Machine-learning estimates, not calculations

According to ML-estimated HSE06, Ti on Ga's site next to interstitial Li in β-Ga2O3 (remark: shallow levels aren't counted) has a E(+2/+1) − E_VBM of 3.11 eV.

At the ML-HSE06 level, a Be atom occupying an In site paired with a W atom occupying an In site in bixbyite In2O3 shows a binding energy of the pair in charge state +2 of 1.45 eV.

According to ML-predicted HSE06, a nearest-neighbor pair of a missing oxygen atom and lithium at a zirconium site in monoclinic ZrO2 (remark: shallow levels aren't counted) has a transition level above valence band (-1/-2) of 4.64 eV.

At the estimated HSE06 hybrid DFT level, a substitutional Al atom paired with a vanadium interstitial defect in Si (remark: shallow levels aren't counted) shows a (2+/1+) double donor level above the valence band of 0.02 eV.

According to ML-estimated r2SCAN, Pt in interstitial configuration, q = 0 in Sc2O3 (bixbyite) has a migration energy of 1.5 eV.

At the ML-estimated HSE06 level, Zn in place of one Ge atom next to Zn substituting for Ge in germanium shows a binding energy (Fermi level at the valence band's top) of -0.11 eV.

At the ML-estimated r2SCAN level, diffusing Sn interstitials [+4] in GaAs in F-43m (zinc-blende) shows a hopping barrier for long-range diffusion of 1.76 eV.

According to ML-predicted HSE06, Sc at a site normally held by Hf immediately neighbouring one W atom in place of a host Zr atom in Hf0.5Zr0.5O2 in hafnia's polar orthorhombic form, with Hf and Zr in alternate (001) planes (remark: shallow levels aren't counted) has a -1/-2 level relative to the VBM of 4.93 eV.

According to ML-HSE06, the Ca_Al-Li_Al complex in alpha-Al2O3 has a E_B (neutral) of 1.48 eV.

According to surrogate HSE06, the nearest-neighbour pair of one Zr atom in place of a host Zn atom and a single Al atom replacing Zn in zinc-blende ZnS (remark: shallow levels aren't counted) has a +3/+1 thermodynamic level (from VBM) of 1.86 eV.

According to ML-HSE06, the Co_i defect paired with interstitial C at nearest-neighbour distance in 4H-SiC has a fixed-charge binding energy (q = +2) of 0.65 eV.

At the ML-predicted HSE06 level, a Mn atom at an interstitial site beside As replacing an In atom in zinc-blende InP (remark: shallow levels aren't counted) shows a position of the +2/+1 level above the VBM of 0.38 eV.

At the ML-r2SCAN level, the Fe interstitial with charge +3 in SnO2 in P42/mnm (rutile) shows a migration barrier of 0.58 eV.

According to estimated HSE06, Y occupying one Ge site next to Ga occupying one Ge site in tetragonal GeO2 has a stabilization energy of the pair in Ga_Ge(-1) + Y_Ge(-1) → Ga_Ge–Y_Ge(-2) of -0.4 eV.

At the estimated HSE06 level, zirconium in place of one aluminum atom paired with a beryllium atom at an interstitial site in wurtzite AlN in P63mc (remark: shallow levels aren't counted) shows a +3/+1 ionization level above the VBM of 2.91 eV.

According to ML-HSE06, Ta at a site normally held by Ca as a nearest neighbour of a single Lu atom replacing Ca in cubic CaF2 has a binding energy, neutral complex from neutral partners of 1.31 eV.